Within ML-r²SCAN, Tb2GeB2O8 (space group Pbcn, No. 60) is found to have a bulk modulus of 165 GPa. Within ML-HSE, O on F's site in CH10AlFMn2O6P2 (space group Cmcm) (remark: further charges may be stable) is found to have a transition level above valence band (+1/0) of 0.01 eV. Within ML-r²SCAN, a (20-1)-oriented Ba2CaO3 surface (space group C2/c, No. 15) (from the bulk band edges) is found to have an ionization energy of 3.52 eV. Ge8Sb87Te5 glass (at.%) was studied in ML-r2SCAN+rVV10 (remark: a learned potential made the glass), where its density equals 6.02 g/cm³. Within ML-r2SCAN+rVV10, Y34Ge7P18Se41 glass (at.%) (remark: a learned potential made the glass) is found to have a Young's modulus of 54 GPa. Within ML-r²SCAN, AuUS2 (space group R-3m, No. 166) is found to have an electronic permittivity by r2SCAN of 9.0. the monoclinic Zn3Mo2O9(001)/hexagonal TaGe2(0001) interface was studied in ML-r2SCAN+rVV10 (remark: this method failed a lab check), where its work of separation equals 1.44 J/m². a (0001)-oriented MgPdP4O12 surface (space group P-31m, No. 162) was studied in ML-r²SCAN, where its surface energy equals 0.75 J/m2. Within ML-HSE06 + spin-orbit coupling, In0.1875Ga0.8125Sb/Al0.75Ga0.25As0.25Sb0.75 on InAs0.5625Sb0.4375(110) (remark: this method failed a lab check) is found to have an electron barrier from the first layer into the second of 0.46 eV. the a-ZrO2/largely disordered FePb interface, with 4.5 interfacial O atoms per nm² was studied in ML-r²SCAN (remark: a learned potential made the glass), where its unrelaxed work of separation equals 1.88 J/m². Within ML-HSE06 + spin-orbit coupling, In0.1875Al0.125Ga0.6875P/In0.1875Ga0.8125As grown on GaAs(110) (remark: this method failed a lab check) is found to have an electron barrier from the first layer into the second of -0.40 eV. The (100) surface of La3Sc3Ag2S5O5 (space group Fm-3m) (from the bulk band edges) was studied in ML-HSE, where its ionization energy equals 4.87 eV. Th4AuAs3 (space group Cmcm, No. 63) was studied in ML-HSE, where its estimated band gap equals 0.00 eV. C14H17ZnF2N4 (space group P-1, No. 2) was studied in ML-r2SCAN+rVV10, where its estimated band gap equals 2.94 eV. amorphous La50Ti34Zr16 oxide was studied in ML-r²SCAN (remark: a learned potential made the glass), where its static dielectric constant equals 24.4. RhF3 (rhodium trifluoride) (space group Fd-3m, No. 227) was studied in ML-r²SCAN (remark: without LO-TO splitting), where its top optical phonon equals 593 cm-1. CaO(001) with an AgMg(110) overlayer was studied in ML-r2SCAN+rVV10 with HSE06 band edges, where its electron barrier equals 2.25 eV. Within ML-r2SCAN+rVV10, K2Ba7As4SeO5 (space group Cc, No. 9) is found to have an estimated band gap of 1.06 eV. the TiSi/diamond(111) contact was studied in ML-r²SCAN, where its interface energy equals 2.93 J/m². Cs3CdBr5 (space group P2_1/m, No. 11) was studied in ML-r2SCAN and r2SCAN+rVV10, where its static permittivity equals 6.42. ZnO-SnO2 glass (molar ratio 87:13) was studied in ML-r2SCAN+rVV10 (remark: a learned potential made the glass), where its Young's modulus equals 98 GPa. Within ML-r²SCAN, Ag2SiF8 (space group C2/m, No. 12) is found to have a shear modulus of 15.4 GPa. Within ML-r²SCAN, a single Hf ↔ Pt site swap in Hf2Pt9Cu (space group P4/mmm, No. 123) (charge: 0) is found to have an energy to exchange two nearby atoms of 1.85 eV. Within ML-r2SCAN+U, TlAl7Cr7HfNb8O48 (space group C2, No. 5) is found to have a bulk modulus of 215 GPa.